| formula | symmetry | theory | conduction band spin-splitting energy [meV] |
|---|---|---|---|
| monoclinic cesium yttrium fluoride (Cs3YF7) | Cm, #8 | ML-r2SCAN with spin–orbit coupling | 0.1 |
| orthorhombic KAl(NO3)F3 | Pbca, #61 | ML-r2SCAN with spin–orbit coupling | 0.0 |
| VHTe2 | R3m | ML-r2SCAN with spin–orbit coupling | 25.7 |
| NaCdBe2Cl7 | Imma | ML-r2SCAN with spin–orbit coupling | 0.0 |
| orthorhombic cesium tungstate (Cs2WO4) | Pnma, #62 | ML-r2SCAN with spin–orbit coupling | 0.0 |
| triclinic potassium lithium aluminum arsenide (K2LiAlAs2) | P-1, #2 | ML-r2SCAN with spin–orbit coupling | 0.0 |
| triclinic AsTiYbO6 | P1, #1 | ML-r2SCAN with spin–orbit coupling | 2.3 |
| orthorhombic strontium yttrium aluminum oxide (SrYAl3O7) | Cmm2, #35 | ML-r2SCAN with spin–orbit coupling | 0.0 |
| Ba4LuSc3Ag4Se3S9 | P-1 | ML-r2SCAN with spin–orbit coupling | 0.0 |
| Cs6Ag2TeBr3Cl3 | P422 | ML-r2SCAN with spin–orbit coupling | 0.0 |
| monoclinic cesium barium cadmium sulfide (Cs2BaCd2S4) | C2/m, #12 | ML-r2SCAN with spin–orbit coupling | 0.0 |
| tetragonal MgScSeN | P4/mmm, #123 | ML-r2SCAN with spin–orbit coupling | 0.0 |
| Ca2YAgS4 | P2/m | ML-r2SCAN with spin–orbit coupling | 0.0 |
| tetragonal SeP2 | I41/amd, #141 | ML-r2SCAN with spin–orbit coupling | 0.0 |
| monoclinic CsRbSiTeSeS | C2/m, #12 | ML-r2SCAN with spin–orbit coupling | 0.0 |
| cubic GdCu8Hg8Sb7Se24 | P213, #198 | ML-r2SCAN with spin–orbit coupling | 0.0 |
| rhombohedral K2Ba(TeO3)2 | R-3m, #166 | ML-r2SCAN with spin–orbit coupling | 0.0 |
| orthorhombic Cs6O2Te | Immm, #71 | ML-r2SCAN with spin–orbit coupling | 0.0 |
| monoclinic Cs8SrCa4Ge7S16 | P21, #4 | ML-r2SCAN with spin–orbit coupling | 0.4 |
| orthorhombic ordered Rb0.75Li0.25Ge0.5Si0.5 | Pnma, #62 | ML-r2SCAN with spin–orbit coupling | 0.0 |
| RbInW2O8 | P312 | ML-r2SCAN with spin–orbit coupling | 19.3 |
| orthorhombic Ta2InNiSbPt | Pmn21, #31 | ML-r2SCAN with spin–orbit coupling | 10.9 |
| triclinic C12F11Cl2NO2 | P-1, #2 | ML-r2SCAN with spin–orbit coupling | 0.0 |
| orthorhombic RbBa2La2TlBi2O10 | Ima2, #46 | ML-r2SCAN with spin–orbit coupling | 34.2 |